These notes report only estimates from a machine-learned model of what the named methods would give, not calculations or measurements. Some random noise has been added.

For a system consisting of a single Be3V defect in germanium after capturing the W interstitial, the estimated HSE06 interstitial binding energy (relative to the existing neutral cluster and a distant neutral interstitial, positive if bound) is 2.6 eV.
Result for the Pd(111)/X2 oxyorthosilicate-type Y2SiO5(001) stack with C at 0.13 monolayer coverage between the layers (remark: not checked against measurements), estimated r2SCAN level, relaxed separation energy per unit area: 1.03 J/m².
For the P_Si substitutional defect at the buried interface of PtSn2-covered Si(001) (remark: an idealized interface), the segregation energy expected from estimated r2SCAN is about -0.76 eV.
We consider a single Zr interstitial at the junction of Ni3Ge (Cu3Au type) and Si(001) (remark: an idealized interface), for which the estimated r2SCAN dopant segregation energy is -2.6 eV.
In estimated r2SCAN, the interfacial work of separation associated with a layer of Pb(111) on a substrate of scheelite-type CaMoO4(112) with 6.7e14 Cl atoms per square centimetre sandwiched between them (remark: not checked against measurements) is 0.6 J/m2.
The estimated r2SCAN result for the segregation energy (minimum dopant energy over interface sites minus its energy within the semiconductor) of an interstitial Ni atom sitting between the Re (hcp) film and the Si(110) surface (remark: an idealized interface) is -1.69 eV.
For Ni(111) on corundum-type Al2O3(11-20) with 8.4e14 atoms/cm² of B between them (remark: not checked against measurements), we find the estimated r2SCAN relaxed work of separation to be 1.5 J/m².
For one Pt atom in place of a host Zn atom adjacent to the S monovacancy in zinc-blende ZnS (remark: all defects neutral), estimated HSE06 gives the pairwise binding energy as 2.69 eV.
For a film of Au(111) on α-MoB-type WB(112) with an amount of B equivalent to 1 ML at the interface (remark: not checked against measurements), estimated r2SCAN gives the relaxed separation work as about 1.06 J/m2.
The estimated HSE06 data give the defect binding energy (pair and separate parts all uncharged, positive means bound) for substitutional Ti and the S_i defect on neighbouring sites in Ge (Fd-3m) as 1.8 eV.
Estimated HSE06 puts the neutral-state binding energy for a pair of adjacent defects in wurtzite ZnO comprising the F_O substitutional defect and the P-on-O substitution at 1.9 eV.
Result for the Fe-on-Ge substitution paired with one vanadium atom in place of a host Ge atom at nearest-neighbour distance in Ge (Fd-3m) (remark: all defects neutral), estimated HSE06 level, pairwise binding energy: 2.4 eV.
This section concerns the Cr(110)-on-α-MoB-type WB(112) interface carrying Cl at a dose of 6.5e14 cm^-2 (remark: not checked against measurements), whose work of adhesion (energy per area to part the interface into relaxed surfaces, leaving the impurity where the energy is lower) in estimated r2SCAN is 0.1 J/m2.
The attachment energy (one extra neutral interstitial joining a neutral cluster, positive if bound) obtained with estimated HSE06 for an extra Ru atom between lattice sites trapped by the As4V cluster in Si (Fd-3m) is 1.6 eV.
